Machine-learning estimates, not calculations

We ran ML-HSE06 on Mn at an interstitial site neighboring a Zr dopant on a Hf site (Mn_i–Zr_Hf) in monoclinic hafnium dioxide (P21/c, #14) and found that its binding energy (positive if they attract) (Zr_Hf(0) + Mn_i(+3) → Zr_Hf–Mn_i(+3)) is 0.1 eV.
We ran surrogate HSE06 on Ni at an interstitial site neighboring an In dopant on a Si site (Ni_i–In_Si) in sinoite (disilicon dinitride oxide) and found that its binding energy (positive if they attract) (between neutral defects) is 2.81 eV.
When a Ti dopant on a Ga site neighboring a Se dopant on an O site (TiGa–SeO) in β-gallia (C2/m, #12) is calculated with surrogate HSE06, the binding energy (positive if they attract) (Se_O(0) + Ti_Ga(+1) → Se_O–Ti_Ga(+1)) is -0.17 eV.
When a Sr dopant on a Ga site neighboring a K dopant on a Ga site (SrGa–KGa) in gallium monoarsenide (GaAs) is calculated with ML-estimated HSE06, the binding energy (positive if they attract) (Fermi level at the valence band's top) is 0.6 eV.
When K on W's site next to Lu on W's site in 2H-WSe2 (P63/mmc) is calculated with ML-HSE06, the binding energy (positive if they attract) (K_W(+1) + Lu_W(0) → K_W–Lu_W(+1)) is 1.65 eV.
We ran ML-predicted HSE06 on Co at an interstitial site neighboring Ag on a lattice site (Co_i–Ag_Si) in elemental silicon (Si) and found that its binding energy (positive if they attract) (Ag_Si(0) + Co_i(+1) → Ag_Si–Co_i(+1)) is 0.7 eV.
We ran ML-HSE06 on O at an interstitial site neighboring an I dopant on a N site (O_i–I_N) in hexagonal boron nitride and found that its binding energy (positive if they attract) (I_N(+1) + O_i(0) → I_N–O_i(+1)) is 3.5 eV.
When K at an interstitial site neighboring a Br dopant on an O site (K_i–Br_O) in hafnium zirconate (HfZrO4) (Pc, #7) (modeled as an ordered alloy) is calculated with ML-estimated HSE06, the binding energy (positive if they attract) (Br_O(-1) + K_i(+1) → Br_O–K_i(0)) is 0.43 eV.
We ran ML-estimated HSE06 on N at an interstitial site neighboring a Sc dopant on a Cd site (N_i–Sc_Cd) in cadmium(II) telluride (CdTe) and found that its binding energy (positive if they attract) (Fermi level at the valence band's top) is -0.04 eV.
We ran ML-estimated HSE06 on a Sb dopant on a Ga site neighboring a Fe dopant on a Ga site (SbGa–FeGa) in gallium mononitride (GaN) and found that its binding energy (positive if they attract) (between neutral defects) is 1.45 eV.
When a Mg dopant on a Zr site neighboring an In dopant on a Zr site (MgZr–InZr) in baddeleyite (zirconium oxide) is calculated with ML-predicted HSE06, the binding energy (positive if they attract) (In_Zr(0) + Mg_Zr(+1) → In_Zr–Mg_Zr(+1)) is 0.79 eV.
When a Zr dopant on a Si site neighboring a K dopant on a Si site (ZrSi–KSi) in low quartz (silicon(IV) oxide) is calculated with ML-HSE06, the binding energy (positive if they attract) (K_Si(-3) + Zr_Si(0) → K_Si–Zr_Si(-3)) is 0.2 eV.
We ran estimated HSE06 on Zn on Ge's site next to Zr on Ge's site in diamond-cubic Ge (Fd-3m) and found that its binding energy (positive if they attract) (Zn_Ge(-2) + Zr_Ge(0) → Zn_Ge–Zr_Ge(-2)) is 0.02 eV.
We ran ML-HSE06 on F at an interstitial site neighboring an Ag dopant on an Al site (F_i–Ag_Al) in alpha-aluminium oxide and found that its binding energy (positive if they attract) (Fermi level at the conduction band's bottom) is -0.31 eV.
We ran ML-predicted HSE06 on Al on Si's site next to As on C's site in 3C-SiC (F-43m) and found that its binding energy (positive if they attract) (between neutral defects) is 2.55 eV.
When a S dopant on an O site neighboring a Mg dopant on an In site (SO–MgIn) in indium gallium zinc oxide (InGaZnO4) (P2/m, #10) (modeled as an ordered alloy) is calculated with ML-estimated HSE06, the binding energy (positive if they attract) (Mg_In(-1) + S_O(0) → Mg_In–S_O(-1)) is 0.08 eV.
When a Re dopant on a La site neighboring a C dopant on a La site (ReLa–CLa) in A-lanthanum(III) oxide is calculated with ML-estimated HSE06, the binding energy (positive if they attract) (between neutral defects) is 2.03 eV.
When a Sn dopant on an Al site neighboring an O dopant on a N site (SnAl–ON) in aluminium nitride (AlN) is calculated with estimated HSE06, the binding energy (positive if they attract) (O_N(-1) + Sn_Al(-1) → O_N–Sn_Al(-2)) is 1.76 eV.
We ran ML-predicted HSE06 on Fe on La's site next to a vacancy of O in rhombohedral LaAlO3 (R-3c) and found that its binding energy (positive if they attract) (Fe_La(-1) + v_O(+1) → Fe_La–v_O(0)) is 0.67 eV.
We ran ML-HSE06 on Li at an interstitial site neighboring a C dopant on an O site (Li_i–C_O) in rutile germanium oxide (P42/mnm, #136) and found that its binding energy (positive if they attract) (C_O(-2) + Li_i(+1) → C_O–Li_i(-1)) is 1.51 eV.
When Ta on In's site next to Zr on In's site in bixbyite In2O3 (Ia-3) is calculated with ML-predicted HSE06, the binding energy (positive if they attract) (between neutral defects) is -0.57 eV.
We ran surrogate HSE06 on Si on a lattice site neighboring B on a lattice site (SiC–BC) in cubic diamond (carbon) and found that its binding energy (positive if they attract) (B_C(-1) + Si_C(0) + h⁺ → B_C–Si_C(0)) is 0.29 eV.
We ran estimated HSE06 on Na on Zn's site next to interstitial Be in wurtzite ZnO (P63mc) and found that its binding energy (positive if they attract) (Fermi level at the valence band's top) is 1.58 eV.
We ran estimated HSE06 on C at an interstitial site neighboring an In dopant on a Ga site (C_i–In_Ga) in gallium monophosphide (GaP) and found that its binding energy (positive if they attract) (Fermi level at the conduction band's bottom) is 0.1 eV.
When Li at an interstitial site neighboring a Mn dopant on an Al site (Li_i–Mn_Al) in aluminium arsenide (AlAs) is calculated with estimated HSE06, the binding energy (positive if they attract) (between neutral defects) is 1.78 eV.
We ran surrogate HSE06 on Nb on Mo's site next to interstitial vanadium (V, which isn't a vacancy) in 2H-MoS2 (P63/mmc) and found that its binding energy (positive if they attract) (Nb_Mo(-1) + vanadium_i(+1) → Nb_Mo–vanadium_i(0)) is 0.59 eV.
We ran ML-estimated HSE06 on P on In's site next to interstitial Ni in zinc-blende InP (F-43m) and found that its binding energy (positive if they attract) (between neutral defects) is 0.75 eV.
We ran ML-HSE06 on La on W's site next to Re on W's site in 2H-WS2 (P63/mmc) and found that its binding energy (positive if they attract) (La_W(-1) + Re_W(+1) → La_W–Re_W(0)) is 0.64 eV.
When an Y vacancy neighboring a C dopant on an O site (VY–CO) in cubic yttrium(III) oxide (Ia-3, #206) is calculated with ML-predicted HSE06, the binding energy (positive if they attract) (C_O(+2) + v_Y(-3) → C_O–v_Y(-1)) is 3.78 eV.
We ran estimated HSE06 on Cl at an interstitial site neighboring a Ta dopant on a Ti site (Cl_i–Ta_Ti) in antiferrodistortive strontium titanium oxide and found that its binding energy (positive if they attract) (between neutral defects) is 0.79 eV.